Task: estimate the ML-r2SCAN+rVV10 result for a Ti2Se(100) (Pnnm)/Rb2S(111) (Fm-3m) junction (remark: this method failed a lab check).
Answer: work of separation 0.58 J/m²

Q: What does ML-r2SCAN meta-GGA give for SiGe(100) contacted by VIr3?
A: The interface energy is 0.23 J/m².

Task: estimate the ML-r2SCAN+rVV10 with HSE06 band edges result for the AlP(100) (F-43m)/Ga2O3(10-11) (R-3c) heterointerface, fit 4.
Answer: valence offset (film less substrate) 3.14 eV

Task: estimate the ML-r2SCAN meta-GGA result for CoFeTaSc in F-43m.
Answer: plasma frequency 4.03 eV

Q: What does ML-r2SCAN+rVV10 give for Co in dilute solid solution in elemental bismuth (Bi) in R-3m?
A: The heat of solution from its element is 2.28 eV.

Q: What does ML-HSE06 hybrid DFT give for CaAg2GeS4(001) surface in I-42m (from the bulk band edges)?
A: The ionization energy is 5.78 eV.

Q: What does ML-r2SCAN meta-GGA give for IrSn7O16 in Immm?
A: The mean linear thermal expansion at 300 K is 4.0 ppm/K.

Q: What does ML-HSE06+SOC give for CdS/In0.4375Al0.5625As, strained to InAs (001) (remark: this method failed a lab check)?
A: The hole barrier from the first layer into the second is -1.08 eV.